# Approximate values from a learned model for possibly hypothetical materials (not calculations)

According to ML-r²SCAN+rVV10, K(110) on NbC(110) (rock salt structure) (remark: this method failed a lab check) has a work of separation of 1.32 J/m².
According to ML-r²SCAN+rVV10, a Ca(111)/Al2O3(0001) (corundum structure) stack (remark: this method failed a lab check) has a work of separation of 1.61 J/m².
According to ML-r²SCAN+rVV10, Sc(0001) on Mo2C(111) (ζ-Fe2N structure) (remark: this method failed a lab check) has a work of separation of 3.92 J/m².
At the ML-r²SCAN+rVV10 level, a Pt(111)/Si-terminated La2SiO5(010) (X1 oxyorthosilicate structure) stack (remark: this method failed a lab check) shows a work of separation of 1.01 J/m².
At the ML-r²SCAN+rVV10 level, a K(110)/Al2O3(0001) (corundum structure) stack (remark: this method failed a lab check) shows a work of separation of 0.93 J/m².
At the ML-r²SCAN+rVV10 level, an Y(0001)/NaTaO3(010) (orthorhombic perovskite structure) stack (remark: this method failed a lab check) shows a work of separation of 1.53 J/m².
According to ML-r²SCAN+rVV10, a Ta(110)/RuB2(110) (ruthenium diboride structure) stack (remark: this method failed a lab check) has a work of separation of 5.18 J/m².
According to ML-r²SCAN+rVV10, a NiAl(110)/SiO2(110) (rutile structure) stack (remark: this method failed a lab check) has a work of separation of 0.91 J/m².
According to ML-r²SCAN+rVV10, Ag(111) on Ti-ended Ti2GaC(0001) (211 MAX structure) (remark: this method failed a lab check) has a work of separation of 3.31 J/m².
According to ML-r²SCAN+rVV10, a Cu(001)/La2SiO5(100) (X1 oxyorthosilicate structure) stack (remark: this method failed a lab check) has a work of separation of 1.01 J/m².
At the ML-r²SCAN+rVV10 level, a CoAl(110)/ZrO2(001) (baddeleyite structure) stack (remark: this method failed a lab check) shows a work of separation of 1.60 J/m².
At the ML-r²SCAN+rVV10 level, Mg(0001) on PbF2(110) (fluorite structure) (remark: this method failed a lab check) shows a work of separation of 0.82 J/m².
At the ML-r²SCAN+rVV10 level, an Os(0001)/TiSi-terminated Ti5Si3(10−11) (Mn5Si3 structure) stack (remark: this method failed a lab check) shows a work of separation of 4.60 J/m².
According to ML-r²SCAN+rVV10, an Os(0001)/Ta-terminated TaN(10−12) (tungsten carbide structure) stack (remark: this method failed a lab check) has a work of separation of 5.02 J/m².
According to ML-r²SCAN+rVV10, a Pd(111)/Si-terminated V3Si(111) (A15 structure) stack (remark: this method failed a lab check) has a work of separation of 4.47 J/m².
At the ML-r²SCAN+rVV10 level, a Ga(010)/YAlO3(010) (orthorhombic perovskite structure) stack (remark: this method failed a lab check) shows a work of separation of 1.77 J/m².
According to ML-r²SCAN+rVV10, a TiAl(101)/Mo-terminated Mo2B(001) (CuAl2 structure) stack (remark: this method failed a lab check) has a work of separation of 4.54 J/m².
According to ML-r²SCAN+rVV10, Ag(001) on BeAl2O4(101) (olivine structure) (remark: this method failed a lab check) has a work of separation of 0.87 J/m².
At the ML-r²SCAN+rVV10 level, Pt(001) on Pd2Si(10−11) (Fe2P structure) (remark: this method failed a lab check) shows a work of separation of 3.59 J/m².
According to ML-r²SCAN+rVV10, Ca(001) on LiTaO3(10−10) (lithium niobate structure) (remark: this method failed a lab check) has a work of separation of 1.48 J/m².
According to ML-r²SCAN+rVV10, a Cu(001)/Ti-terminated TiB2(0001) (aluminium diboride structure) stack (remark: this method failed a lab check) has a work of separation of 4.44 J/m².
At the ML-r²SCAN+rVV10 level, a Sb(0001)/Sn-terminated Zr2SnC(0001) (211 MAX structure) stack (remark: this method failed a lab check) shows a work of separation of 0.79 J/m².
According to ML-r²SCAN+rVV10, Pd(111) on ThO2(111) (fluorite structure) (remark: this method failed a lab check) has a work of separation of 1.33 J/m².
At the ML-r²SCAN+rVV10 level, CoAl(110) on TiO2(100) (rutile structure) (remark: this method failed a lab check) shows a work of separation of 1.11 J/m².